At the ML-HSE06 level, Ba6TeSe5 (C2/m) shows an estimated bandgap of 2.67 eV.
According to ML-HSE06, RbTiCdAs2 (P4mm) has an estimated bandgap of 0.24 eV.
According to ML-HSE06, RbNaOsF6 (P312) has an estimated bandgap of 2.30 eV.
At the ML-HSE06 level, Na5Am3O8 (R-3m) shows an estimated bandgap of 0.03 eV.
At the ML-HSE06 level, Nb2O4Se (R-3m) shows an estimated bandgap of 0.83 eV.
According to ML-HSE06, PbHg6Mg8Te20 (I-4) has an estimated bandgap of 0.87 eV.
At the ML-HSE06 level, C10H6Cl6Se2Zn (P-4b2) shows an estimated bandgap of 3.39 eV.
At the ML-HSE06 level, LiPtIO6 (P-31c) shows an estimated bandgap of 3.81 eV.
According to ML-HSE06, SiSe2O8 (P2/c) has an estimated bandgap of 4.66 eV.
At the ML-HSE06 level, Cs3SbSe4 (Pnma) shows an estimated bandgap of 2.56 eV.
At the ML-HSE06 level, Be2SnGeP4 (Cc) shows an estimated bandgap of 1.38 eV.
At the ML-DD-r2SCANH with spin-orbit coupling level, YBiTe3 (R3m) shows an estimated bandgap of 1.04 eV.
According to ML-evGW0, Cr3BiW3CO21 (P-1) has an estimated bandgap of 2.50 eV.
According to ML-HSE06, SrPb3S4 (Cmmm) has an estimated bandgap of 1.20 eV.
At the ML-HSE06 level, C16Cl13BrSe2 (P21) shows an estimated bandgap of 3.22 eV.
At the ML-HSE06 level, In3MoO7 (P21) shows an estimated bandgap of 1.55 eV.
At the ML-HSE06 level, Zr2CoIrGe2 (Pm) shows an estimated bandgap of 1.42 eV.
According to ML-HSE06, Mg4MnS5 (C2/m) has an estimated bandgap of 3.49 eV.
At the ML-HSE06 level, PdW2O8 (P-4) shows an estimated bandgap of 2.27 eV.
At the ML-HSE06 level, Cu2ZnCl8 (P21/c) shows an estimated bandgap of 1.74 eV.
According to ML-HSE06, MgV2O2(NO3) (Pbam) has an estimated bandgap of 2.26 eV.
At the ML-HSE06 level, Pb2(BO3)F (P63/m) shows an estimated bandgap of 4.45 eV.
According to ML-GW (G0W0 from r2SCAN), MgGaAgB2O6 (Pmn21) has an estimated bandgap of 4.85 eV.
At the ML-HSE06 level, ordered Cd0.75Hg0.25Te (P-43m) shows an estimated bandgap of 1.08 eV.